Q: What does ML-DFT (r2SCAN) give for NbAg7S6 (P63/mcm, #193)?
A: The static relative permittivity is 15.5.

Q: What does ML-DFT (r2SCAN) give for BaCu2Se2 (P-3m1)?
A: The static relative permittivity is 15.0.

Task: estimate the ML-DFT (r2SCAN) result for H25C22SN7O4 (P-1, #2).
Answer: static relative permittivity 4.13

Task: estimate the ML-DFT (r2SCAN) result for NaLuF4 (sodium lutetium fluoride) (P21/c, #14).
Answer: static relative permittivity 7.7

Task: estimate the ML-PBEsol+U result for ZrZn2K2OS4 (C2/m, #12).
Answer: static relative permittivity 19.1

Q: What does ML-DFT (r2SCAN) give for ZnCaMg2O4 (P21, #4)?
A: The static relative permittivity is 8.2.

Q: What does ML-DFT (r2SCAN) give for Cd2USe5 (C2/c)?
A: The static relative permittivity is 21.4.

Task: estimate the ML-PBEsol+U result for Tc2La5O12 (C2/m, #12).
Answer: static relative permittivity 21.5